| formula | theory | remark | result |
|---|---|---|---|
| a-Ge₄₄Sb₁₅Ga₂₀Te₂₁ | ML-r2SCAN with HSE06's shift | a learned potential made the glass; this method failed a lab check | predicted Tauc gap 0.44 eV |
| bilayer MoAg2Se4 | ML-r2SCAN+rVV10 | this method failed a lab check | work of separation 0.290 J/m² |